# Estimates from a network trained on simulations for possibly hypothetical materials

When K4As2O7 (space group C2/c) is calculated with ML-DFT-r2SCAN, the ε_elec from r2SCAN is 2.46. We ran ML-DFT-r2SCAN on Li2BeB2O5 (space group P-1, no. 2) and found that its modulus of elasticity in shear is 51 GPa.